Machine-learning estimates, not calculations

ML-estimated r²SCAN+rVV10 predicts that P42/mnm IrO2(100) on Imm2 SrSi6N8(010) (remark: this method failed a lab check: work of separation) has a work of separation per unit area of 2.5 J m⁻².
ML-estimated r²SCAN+rVV10 predicts that Fm-3m Co(110) on R-3m RbTbSe2(10-14) (remark: this method failed a lab check: work of separation) has a work of separation per unit area of 1.2 J m⁻².
ML-estimated r²SCAN+rVV10 predicts that HfGe2 (021) deposited on Ti (0001) has a work of separation per unit area of 3.7 J m⁻².
ML-estimated r²SCAN+rVV10 predicts that Tm (0001) deposited on SrGd2O4 (100) (remark: this method failed a lab check: work of separation) has a work of separation per unit area of 1.8 J m⁻².
ML-estimated r²SCAN+rVV10 gives SnO (001) deposited on MgO2H2 (0001) a work of separation per unit area of 0.2 J m⁻².
ML-estimated r²SCAN+rVV10 predicts that fcc Co (111) deposited on MoP2 (021) has a work of separation per unit area of 3.3 J m⁻².
ML-estimated r²SCAN+rVV10 gives CrB (010) deposited on CaZn2P2 (0001) (remark: this method failed a lab check: work of separation) a work of separation per unit area of 2.4 J m⁻².
ML-estimated r²SCAN+rVV10 gives Cmcm YGe(010) on Cmcm NiB(010) a work of separation per unit area of 2.4 J m⁻².
ML-estimated r²SCAN+rVV10 gives V6Si5 (010) deposited on ScTaO4 (010) (remark: this method failed a lab check: work of separation) a work of separation per unit area of 1.3 J m⁻².
ML-estimated r²SCAN+rVV10 predicts that NbTe2 (10-1) deposited on LiOH (001) (remark: this method failed a lab check: work of separation) has a work of separation per unit area of 0.2 J m⁻².
ML-estimated r²SCAN+rVV10 predicts that ZnAl2O4 (001) covered by Ir (001) (remark: this method failed a lab check: a work of adhesion's change between two substrates) has an interface separation energy of 1.2 J m⁻².
ML-estimated r²SCAN+rVV10 gives Ca(001) on VN(001) (rock salt structure) (remark: this method has passed no lab check, and failed one on pairs that react) an interface separation energy of 1.5 J m⁻².
ML-estimated r²SCAN+rVV10 predicts that Pt2Ge (10-11) deposited on PbTe (110) (remark: this method failed a lab check: work of separation) has a work of separation per unit area of 1.4 J m⁻².
ML-estimated r²SCAN+rVV10 gives Au (100) deposited on Ti (10-11) a work of separation per unit area of 4.3 J m⁻².
ML-estimated r²SCAN+rVV10 gives TaSb2 (001) deposited on BaWO4 (101) (remark: this method failed a lab check: work of separation) a work of separation per unit area of 1.4 J m⁻².
ML-estimated r²SCAN+rVV10 gives ScAl3 (100) deposited on Cu2GeSe3 (010) (remark: this method failed a lab check: work of separation) a work of separation per unit area of 1.5 J m⁻².